Estimates for ideal, clean interfaces

a film of TiSi(001) (Pnma) on TiGe<sub>2</sub>(111) (Fddd) was studied in ML-r²SCAN+rVV10, where its work of separation equals 2.22 J/m².
Within ML-r²SCAN+rVV10, a film of ZrB<sub>2</sub>(0001) (P6/mmm) on Dy(10-11) (P6<sub>3</sub>/mmc) is found to have a work of separation of 4.35 J/m².
a film of SmSI(0001) (R-3m) on Sm<sub>2</sub>O<sub>2</sub>S(0001) (P-3m1) was studied in ML-r²SCAN+rVV10, where its work of separation equals 0.34 J/m².
a film of InS(010) (Pnnm) on Cs<sub>2</sub>S<sub>3</sub>(110) (Cmc2<sub>1</sub>) was studied in ML-r²SCAN+rVV10, where its work of separation equals 0.32 J/m².
a film of TaC(100) (Fm-3m) on InSb(111)A (F-43m) was studied in ML-r²SCAN+rVV10 (remark: this method failed a lab check: work of separation), where its work of separation equals 0.84 J/m².
Within ML-r²SCAN+rVV10, a film of Ba<sub>3</sub>As<sub>2</sub>O<sub>8</sub>(01-12) (R-3m) on BiTaO<sub>4</sub>(010) (Pnna) is found to have a work of separation of 0.79 J/m².
orthorhombic Ag2BaSnSe4(001) covered by cubic K3AuO(110) was studied in ML-r²SCAN+rVV10, where its work of separation equals 0.37 J/m².
Within ML-r²SCAN+rVV10, a film of Na(111) (Im-3m) on YB<sub>6</sub>(110) (Pm-3m) is found to have a work of separation of 1.81 J/m².
a film of Co<sub>2</sub>MnSn(110) (Fm-3m) on NiFe<sub>2</sub>O<sub>4</sub>(100) (Imma) [spinel (110)] was studied in ML-r²SCAN+rVV10 (remark: this method failed a lab check: work of separation), where its work of separation equals 2.22 J/m².
a film of AuSn(0001) (P6<sub>3</sub>/mmc) on Y<sub>5</sub>Ge<sub>3</sub>(0001) (P6<sub>3</sub>/mcm) was studied in ML-r²SCAN+rVV10, where its work of separation equals 3.05 J/m².
Within ML-r²SCAN+rVV10, a film of LaB<sub>6</sub>(111) (Pm-3m) on CuInO<sub>2</sub>(01-12) (R-3m) (remark: this method failed a lab check: work of separation) is found to have a work of separation of 1.18 J/m².
Within ML-r²SCAN+rVV10, a film of RuB<sub>2</sub>(110) (Pmmn) on Zr<sub>5</sub>Te<sub>4</sub>(100) (I4/m) is found to have a work of separation of 1.59 J/m².